1. a-SiC:H (24 at.% Si, 26 at.% C and 50 at.% H, density 2.255 g/cm³): ML-r2SCAN+rVV10 (remark: a learned potential made the glass) modulus of elasticity in tension 138 GPa
2. CoFeB metallic glass (atomic ratio Co:Fe:B = 67:13:20): ML-r²SCAN (remark: a learned potential made the glass; the modulus is about 15% above a fully relaxed glass's) modulus of elasticity in tension 180 GPa
3. amorphous Ta53Pd32Si15 oxide: ML-r2SCAN+rVV10 (remark: a learned potential made the glass) modulus of elasticity in tension 80 GPa
4. a-Si₂₈Zr₅.₃O₆₆.₇: ML-r2SCAN+rVV10 (remark: a learned potential made the glass) modulus of elasticity in tension 66 GPa
5. amorphous As29Ag13Se58: ML-r2SCAN+rVV10 (remark: a learned potential made the glass) modulus of elasticity in tension 21.8 GPa
6. melt-quenched amorphous Y0.41Si0.37B0.14Al0.08O1.123N0.374: ML-r2SCAN+rVV10 (remark: a learned potential made the glass) modulus of elasticity in tension 107 GPa
7. a-BC:H (64 at.% B, 18 at.% C and 18 at.% H, density 2.053 g/cm³): ML-r2SCAN+rVV10 (remark: a learned potential made the glass) modulus of elasticity in tension 238 GPa
8. amorphous Zr53Bi29Ni18 oxide: ML-r2SCAN+rVV10 (remark: a learned potential made the glass) modulus of elasticity in tension 94 GPa
9. amorphous Al93Si7 oxide: ML-r2SCAN+rVV10 (remark: a learned potential made the glass) modulus of elasticity in tension 157 GPa
10. a-La₄₁Ta₂.₆O₃₃.₃N₂₃.₁: ML-r2SCAN+rVV10 (remark: a learned potential made the glass) modulus of elasticity in tension 69 GPa
11. amorphous B23C42N25H10 at 3.049 g/cm³: ML-r2SCAN+rVV10 (remark: a learned potential made the glass) modulus of elasticity in tension 565 GPa
12. a-Si₂₆.₈W₄B₂.₃O₆₂.₉N₄: ML-r2SCAN+rVV10 (remark: a learned potential made the glass) modulus of elasticity in tension 64 GPa
13. a-Si₁₇B₁₁.₉Al₁₀.₇O₄₅.₃N₁₅.₁: ML-r2SCAN+rVV10 (remark: a learned potential made the glass) modulus of elasticity in tension 100 GPa
14. amorphous Si67B22Al11 oxynitride with 9% N: ML-r2SCAN+rVV10 (remark: a learned potential made the glass) modulus of elasticity in tension 68 GPa
15. CoLaTa metallic glass (atomic ratio Co:La:Ta = 55:38:7): ML-r²SCAN (remark: a learned potential made the glass; the modulus is about 15% above a fully relaxed glass's) modulus of elasticity in tension 46.1 GPa
16. a-GeAsSe (atomic ratio Ge:As:Se = 48:25:27): ML-r2SCAN+rVV10 (remark: a learned potential made the glass) modulus of elasticity in tension 42.1 GPa